Machine-learning estimates, not calculations

| Compound | Space group | Case | Functional | Result |
|---|---|---|---|---|
| molybdenite (moly disulfide) | P63/mmc, no. 194 | C–N defect pair (C_i–N_i) | ML-HSE06 hybrid DFT | binding energy (positive if they attract) (C_i(+1) + N_i(0) → C_i–N_i(+1)) 2.8 eV |
| wurtzite aluminium nitride | - | Fe–O defect pair (Fe_Al–O_N) | ML-estimated HSE06 hybrid DFT | binding energy (positive if they attract) (Fe_Al(-1) + O_N(+1) → Fe_Al–O_N(0)) 1.2 eV |
| diamond cubic Si | Fd-3m | interstitial Cr next to interstitial Mn | ML-estimated HSE06 hybrid DFT | binding energy (positive if they attract) (Fermi level at the valence band's top) -0.06 eV |
| monoclinic HfO2 | P21/c | S on O's site next to interstitial Ni | ML-HSE06 hybrid DFT | binding energy (positive if they attract) (S_O(0) + Ni_i(+1) → S_O–Ni_i(+1)) 0.52 eV |
| alpha-quartz silicon(IV) oxide | - | S–Sc defect pair (S_O–Sc_Si) | ML-estimated HSE06 hybrid DFT | binding energy (positive if they attract) (between neutral defects) 2.2 eV |
| InGaZnO4 | P2/m | Na on Ga's site next to a vacancy of Zn, an ordered alloy | surrogate HSE06 hybrid DFT | binding energy (positive if they attract) (Na_Ga(0) + v_Zn(+1) → Na_Ga–v_Zn(+1)) 1.64 eV |
| β-gallium sesquioxide | - | Ag–Zn defect pair (Ag_Ga–Zn_Ga) | ML-predicted HSE06 hybrid DFT | binding energy (positive if they attract) (between neutral defects) 0.53 eV |
| BN | F-43m, no. 216 | lithium on the boron site next to zinc on the boron site | ML-HSE06 hybrid DFT | binding energy (positive if they attract) (Fermi level at the valence band's top) 0.96 eV |
| rutile germanium(IV) oxide | P42/mnm, no. 136 | N–F defect pair (N_O–F_i) | surrogate HSE06 hybrid DFT | binding energy (positive if they attract) (N_O(0) + F_i(-1) → N_O–F_i(-1)) 0.19 eV |
| zinc-blende gallium monoarsenide | - | C–H defect pair (C_Ga–H_i) | ML-HSE06 hybrid DFT | binding energy (positive if they attract) (Fermi level at mid-gap) 1.59 eV |
| theta-Al2O3 | C2/m | Ag on Al's site next to Ti on Al's site | estimated HSE06 hybrid DFT | binding energy (positive if they attract) (Ag_Al(-2) + Ti_Al(0) → Ag_Al–Ti_Al(-2)) 0.2 eV |
| hafnium zirconate (HfZrO4) | Pc, no. 7 | N–Se defect pair (N_O–Se_O), an ordered alloy | ML-HSE06 hybrid DFT | binding energy (positive if they attract) (N_O(-1) + Se_O(-2) → N_O–Se_O(-3)) 0.02 eV |
| monoclinic zirconium(IV) oxide | P21/c, no. 14 | C–Ca defect pair (C_Zr–Ca_Zr) | estimated HSE06 hybrid DFT | binding energy (positive if they attract) (C_Zr(-2) + Ca_Zr(-2) → C_Zr–Ca_Zr(-4)) -0.11 eV |
| bixbyite diindium trioxide | Ia-3, no. 206 | La–O defect pair (La_In–O_i) | ML-estimated HSE06 hybrid DFT | binding energy (positive if they attract) (La_In(0) + O_i(+1) → La_In–O_i(+1)) 0.5 eV |
| 4H-carborundum | - | C–K defect pair (C_i–K_i) | estimated HSE06 hybrid DFT | binding energy (positive if they attract) (between neutral defects) 2 eV |
| cubic zinc monoselenide | - | Al–Mn defect pair (Al_Zn–Mn_i) | ML-estimated HSE06 hybrid DFT | binding energy (positive if they attract) (Al_Zn(+1) + Mn_i(-1) → Al_Zn–Mn_i(0)) 0.63 eV |
| wurtzite BeO | P63mc | Li on Be's site next to Ta on Be's site | ML-predicted HSE06 hybrid DFT | binding energy (positive if they attract) (Fermi level at mid-gap) 0.83 eV |
| C | Fd-3m | interstitial O next to interstitial vanadium (V, which isn't a vacancy) | ML-HSE06 hybrid DFT | binding energy (positive if they attract) (Fermi level at the conduction band's bottom) 2.23 eV |
| rutile SnO2 | P42/mnm | P on O's site next to Sr on Sn's site | ML-HSE06 hybrid DFT | binding energy (positive if they attract) (P_O(+5) + Sr_Sn(-2) → P_O–Sr_Sn(+3)) 4.46 eV |
| wurtzite GaN | P63mc | Na on Ga's site next to interstitial Co | ML-HSE06 hybrid DFT | binding energy (positive if they attract) (Fermi level at the conduction band's bottom) 1.6 eV |
| zincite (zinc monoxide) | - | F–O defect pair (F_O–O_i) | ML-estimated HSE06 hybrid DFT | binding energy (positive if they attract) (F_O(+1) + O_i(0) → F_O–O_i(+1)) 0.17 eV |
| beta-trisilicon tetranitride | - | O–Si defect pair (O_N–Si_i) | ML-estimated HSE06 hybrid DFT | binding energy (positive if they attract) (Fermi level at mid-gap) 1.21 eV |
| zinc-blende SiGe | - | Cr–vacancy defect pair (Cr_Si–V_Ge), an ordered alloy | ML-HSE06 hybrid DFT | binding energy (positive if they attract) (Cr_Si(-1) + v_Ge(-2) → Cr_Si–v_Ge(-3)) 1.52 eV |